Estimates for ideal, clean interfaces

P-4m2 AlInP2(001) [zincblende (100)] on Pnma SrHfO3(001) was studied in surrogate r2SCAN+rVV10, where its W_sep equals 0.97 J/m².

I-42d AgInSe2(110) on Cmcm TlI(010) was studied in surrogate r2SCAN+rVV10, where its W_sep equals 0.29 J/m².

P63/mcm Sc5Si3(0001) on Pm-3m NiAl(110) was studied in surrogate r2SCAN+rVV10, where its W_sep equals 2.6 J/m².

Within surrogate r2SCAN+rVV10, molybdenum phosphide (0001) (P6̄m2) deposited on hafnium(0001) (P6₃/mmc) is found to have a W_sep of 5.74 J/m².

ditantalum silicide (112) (I4/mcm) deposited on lanthanum(0001) (P6₃/mmc) was studied in surrogate r2SCAN+rVV10, where its W_sep equals 2.98 J/m².

Within surrogate r2SCAN+rVV10, niobium-tin(100) (Pm3̄n) deposited on NbIr₃(110) (Pm3̄m) is found to have a W_sep of 5.54 J/m².

I4/mcm Co2B(110) on Fm-3m YH2(111) was studied in surrogate r2SCAN+rVV10, where its W_sep equals 2.83 J/m².

Pnma Ni2Ge(001) on I4/m Ti5Te4(100) was studied in surrogate r2SCAN+rVV10, where its W_sep equals 1.54 J/m².

Pm-3m ThRh3(100) on F-43m Li2AgSb(100) was studied in surrogate r2SCAN+rVV10 (remark: this method failed a lab check: work of separation), where its W_sep equals 2.97 J/m².

Sc(0001) on Ta2B(101) (CuAl2 structure) was studied in surrogate r2SCAN+rVV10 (remark: this method has passed no lab check, and failed one on pairs that react), where its W_sep equals 3.9 J/m².

Within surrogate r2SCAN+rVV10, nickel arsenide (101̄0) (P6₃/mmc) deposited on iridium(111) (Fm3̄m) is found to have a W_sep of 2.88 J/m².

Ni₂In₃(0001) (P3̄m1) deposited on ErMg(111) (Pm3̄m) was studied in surrogate r2SCAN+rVV10, where its W_sep equals 2.78 J/m².